Surrogate-model predictions for known or invented materials (not calculations)

compound & method & remark & effective work function [eV] \\
\hline
crystalline HfScN2 on amorphous ZrO2 with 4.5 O/nm² between them & ML-r2SCAN & a learned potential made the glass; this method failed a lab check & 3.93 \\
amorphous SiO$_{2}$ with an IrTa overlayer & ML-r2SCAN & a learned potential made the glass; this method failed a lab check & 4.18 \\
amorphous HfO$_{2}$ with a crystalline Mo$_{3}$ZrC$_{4}$ overlayer & ML-r2SCAN & a learned potential made the glass; this method failed a lab check & 4.21 \\
amorphous Al$_{2}$O$_{3}$ with an In$_{3}$Rh overlayer & ML-r2SCAN & a learned potential made the glass; this method failed a lab check & 3.96 \\
amorphous Al$_{2}$O$_{3}$ with a CdZr overlayer & ML-r2SCAN & a learned potential made the glass; this method failed a lab check & 3.73 \\
amorphous Al$_{2}$O$_{3}$ with a Pb$_{3}$Tl overlayer & ML-r2SCAN & a learned potential made the glass; this method failed a lab check & 3.97 \\
amorphous ZrO$_{2}$ with a SbZr overlayer & ML-r2SCAN & a learned potential made the glass; this method failed a lab check & 3.81 \\
PtY on amorphous HfO2 with 2 O/nm² between them & ML-r2SCAN & a learned potential made the glass; this method failed a lab check & 3.61 \\
amorphous Al$_{2}$O$_{3}$ with a crystalline Al$_{3}$W overlayer & ML-r2SCAN & a learned potential made the glass; this method failed a lab check & 3.78 \\
amorphous ZrO$_{2}$ with a largely disordered Sb$_{3}$Ca overlayer & ML-r2SCAN & a learned potential made the glass; this method failed a lab check & 3.87 \\
amorphous SiO$_{2}$ with a Sr$_{3}$Au overlayer & ML-r2SCAN & a learned potential made the glass; this method failed a lab check & 2.89 \\
amorphous HfO$_{2}$ with a largely disordered Tc$_{3}$Lu overlayer & ML-r2SCAN & a learned potential made the glass; this method failed a lab check & 3.75 \\
amorphous Al$_{2}$O$_{3}$ with a Cd$_{3}$Tl overlayer & ML-r2SCAN & a learned potential made the glass; this method failed a lab check & 3.81 \\
amorphous HfSiO$_{4}$ with a MoRu overlayer & ML-r2SCAN & a learned potential made the glass; this method failed a lab check & 4.30 \\
crystalline Ni3Al on amorphous ZrO2 & ML-r2SCAN & a learned potential made the glass; this method failed a lab check & 4.25 \\
amorphous SiO$_{2}$ with an IrTl overlayer & ML-r2SCAN & a learned potential made the glass; this method failed a lab check & 3.77 \\
amorphous HfO$_{2}$ with a Co$_{3}$Pt overlayer, with 2 interfacial O atoms per nm² & ML-r2SCAN & a learned potential made the glass; this method failed a lab check & 4.85 \\
amorphous HfSiO$_{4}$ with a crystalline AgTi overlayer, with 2 interfacial O atoms per nm² & ML-r2SCAN & a learned potential made the glass; this method failed a lab check & 4.05 \\
Fe3Y on amorphous Al2O3 & ML-r2SCAN & a learned potential made the glass; this method failed a lab check & 3.53 \\
amorphous Al$_{2}$O$_{3}$ with a largely disordered SrZr overlayer, with 4.5 interfacial O atoms per nm² & ML-r2SCAN & a learned potential made the glass; this method failed a lab check & 3.09 \\
amorphous ZrO$_{2}$ with a Zn$_{3}$Co overlayer & ML-r2SCAN & a learned potential made the glass; this method failed a lab check & 3.85 \\
amorphous HfO$_{2}$ with a largely disordered Tl$_{3}$Zr overlayer & ML-r2SCAN & a learned potential made the glass; this method failed a lab check & 3.63 \\
AuBa on amorphous HfO2 & ML-r2SCAN & a learned potential made the glass; this method failed a lab check & 3.30 \\
amorphous ZrO$_{2}$ with a TiSb overlayer & ML-r2SCAN & a learned potential made the glass; this method failed a lab check & 3.90 \\